Compound & Symmetry & System & Method & Energy of formation [eV] \\
\hline
Sc6GaN6 & I4/mmm & neutral N vacancy, N-rich & ML-DFT-r2SCAN & 3.2 \\
Ba$_6$Pt$_3$Pd & No. 11 & neutral vacant platinum site, Pt-rich & ML-DFT-r2SCAN & 1.5 \\
Ca2WN3 & P-1 & neutral N vacancy, N-rich & ML-DFT-r2SCAN & 3.2 \\
La$_3$GdO & No. 221 & neutral vacant lanthanum site, La-rich & ML-DFT-r2SCAN & 1.5 \\
Nb$_4$TlS$_2$ & No. 139 & neutral vacant thallium site, Tl-rich & ML-DFT-r2SCAN & 1.6 \\
Mn2B2C & P63/mmc & neutral B vacancy, B-rich & ML-DFT-r2SCAN & 1.5 \\
ZrScCN & Cm & neutral N vacancy, N-rich & ML-DFT-r2SCAN & 3.4 \\
Hg$_3$SbSe$_3$ & No. 160 & neutral vacant selenium site, Se-rich & ML-DFT-r2SCAN & 1.1 \\
V$_2$RhIr & No. 38 & neutral vacant vanadium site, V-rich & ML-DFT-r2SCAN & 2.7 \\
AlVSbO6 & P42nm & neutral O vacancy, O-rich & ML-DFT-r2SCAN & 3.9 \\
Ti$_4$NiRu$_3$ & No. 47 & neutral vacant titanium site, Ti-rich & ML-DFT-r2SCAN & 2.7 \\
LiCo2Ni5 & P4/mmm & neutral Co vacancy, Co-rich & ML-DFT-r2SCAN & 1.5 \\
LaCa$_3$PtAlO$_7$ & No. 159 & neutral vacant oxygen site, O-rich & ML-r2SCAN+U & 4.2 \\
Pd$_2$ZrSn & No. 194 & neutral vacant tin site, Sn-rich & ML-DFT-r2SCAN & 2.7 \\
Ta$_4$Pd$_3$S$_{16}$ & No. 12 & neutral vacant palladium site, Pd-rich & ML-r2SCAN+rVV10 & 2.5 \\
K$_2$Zn(SO$_4$)$_2$ & No. 14 & neutral vacant oxygen site, O-rich & ML-DFT-r2SCAN & 2.7 \\
SrLa$_2$O$_4$ & No. 62 & neutral vacant oxygen site, O-rich & ML-DFT-r2SCAN & 6.6 \\
GdO$_{3}$Zr & Pnma & neutral Va$_\text{Gd}$ defect, Gd-rich conditions & ML-r2SCAN+U & 2.3 \\
LaNbNi$_2$Si$_2$ & No. 187 & neutral vacant silicon site, Si-rich & ML-DFT-r2SCAN & 3.8 \\
Zr$_3$W$_{20}$B$_6$ & No. 225 & neutral vacant zirconium site, Zr-rich & ML-DFT-r2SCAN & 4.0 \\
CdRa2Te3 & Cc & neutral Te vacancy, Te-rich & ML-r2SCAN+rVV10 & 2.8 \\
SrAg3Bi2 & C2/m & neutral Bi vacancy, Bi-rich & ML-DFT-r2SCAN & 0.7 \\
Ho$_2$Os$_2$Pd & No. 71 & neutral vacant palladium site, Pd-rich & ML-DFT-r2SCAN & 2.2 \\
Sr$_2$MgSi$_2$O$_7$ & No. 113 & neutral vacant oxygen site, O-rich & ML-DFT-HSE06 & 5.8 \\
CaPb$_2$Se$_3$ & No. 71 & neutral vacant selenium site, Se-rich & ML-r2SCAN+rVV10 & 3.2 \\
Hf$_5$Ga$_3$ & No. 140 & neutral vacant gallium site, Ga-rich & ML-DFT-r2SCAN & 3.0 \\
Gd$_6$MoO$_{12}$ & No. 148 & neutral vacant gadolinium site, Gd-rich & ML-DFT-r2SCAN & 12.6 \\
V$_6$Co$_5$ & No. 151 & neutral vacant cobalt site, Co-rich & ML-DFT-r2SCAN & 2.1 \\
Pb$_{16}$CrTi$_{15}$O$_{48}$ & No. 225 & neutral vacant oxygen site, O-rich & ML-DFT-r2SCAN & 3.6 \\
SrNb$_4$O$_{11}$ & No. 182 & neutral vacant strontium site, Sr-rich & ML-DFT-r2SCAN & 10.9 \\
Ac$_2$Zr$_2$O$_7$ & No. 227 & neutral vacant oxygen site, O-rich & ML-DFT-r2SCAN & 6.7 \\
AgAsS$_3$ & No. 12 & neutral vacant silver site, Ag-rich & ML-DFT-r2SCAN & 0.8 \\